ML estimates for possibly hypothetical materials (not calculations)

crystal	space group	system	functional	remark	result
Na3CeTi2S6	Immm, orthorhombic	-	ML-r2SCAN	-	plasma frequency 0.94 eV
rhodium trifluoride (01-12) (R-3c) deposited on zinc hexafluorostannate (01-12) (R-3)	-	-	ML-r2SCAN+rVV10 with HSE06 band edges	-	valence offset (film less substrate) 2.58 eV
Mo-doped Ti at 400 K	-	-	ML-r2SCAN	-	free energy of segregation to grain boundaries -0.39 eV
Zr5Te4(100) (I4/m)/silica(101) (P4_12_12) Schottky contact	-	-	ML-r2SCAN+rVV10 with HSE06 band edges	this method failed a lab check	electron barrier 2.34 eV
a-Se0.62Te0.22Sb0.12In0.04	-	-	ML-r2SCAN+rVV10	a learned potential made the glass	density 5.09 g/cm³
LiBa2AgP2(0001) slab	P-6m2, hexagonal	-	ML-r2SCAN+rVV10	-	ionization potential 1.85 eV
GaRe2Rh	P4/mmm, tetragonal	V_{Ga}^×, Ga-rich	ML-r2SCAN	-	formation energy 1.94 eV
crystalline Hf3NbN4–a-SiO2 interface	-	-	ML-r2SCAN	a learned potential made the glass	unrelaxed work of separation 0.56 J/m²